Neural-network predictions for possibly hypothetical materials (not first-principles results):

| compound | symmetry | case | theory | remark | result |
|---|---|---|---|---|---|
| K2SrZnGaBi | Pnma | - | ML-r2SCAN+rVV10 | - | shear modulus 11 GPa |
| Cs2RbMnCl6 | I4/mmm | - | ML-r2SCAN+U+rVV10 | - | hole mass 2.4 m_e |
| MgGe2 | R-3m | Ge_i migration, path: the easiest | ML-r2SCAN on a learned potential's paths | - | migration barrier 0.1 eV |
| amorphous Ga2Ti2O7/InP interface | - | - | ML-r2SCAN with hybrid band edges | a learned potential made the glass; this method failed a lab check | electron barrier 1.6 eV |